AlAs0.75Sb0.25/AlP on GaAs(110) was studied in ML-HSE06 with spin–orbit coupling (remark: this method failed a lab check), where its conduction band lineup (AlP measured from AlAs₀.₇₅Sb₀.₂₅) equals -0.1 eV.

Within ML-r²SCAN+rVV10 with HSE06 band edges, P2/c ZnWO₄(110) on top of I4₁22 CdAs₂(110) is found to have a valence band lineup (ZnWO₄ measured from CdAs₂) of -3.5 eV.

Fm3̄m KCl(110) on top of Pna2₁ CdP₂(100) was studied in ML-r²SCAN+rVV10 with HSE06 band edges, where its valence band lineup (KCl measured from CdP₂) equals -3.4 eV.

Within ML-r²SCAN, Se in dilute solid solution in fcc Ga is found to have a solution energy relative to the elemental solute of 0.6 eV.

Within ML-r²SCAN+rVV10, non-crystalline B-As-Ga (41 at.% As and 17 at.% Ga, balance B) (remark: a learned potential made the glass) is found to have a Young's modulus E of 87 GPa.

monolayer GaSe on Nb2CS2 was studied in ML-r²SCAN+rVV10 with HSE06 band edges (remark: this method failed a lab check), where its φBn equals 2.2 eV.

Within ML-r²SCAN+rVV10, the (010) surface of RbCd2Cl5 in Cmcm is found to have a γ_surf of 0.2 J m⁻².

The (310) facet of U₃CaK₄O₁₂ in Im3̄m, #229 (from the bulk band edges) was studied in ML-HSE, where its ionization potential equals 5.8 eV.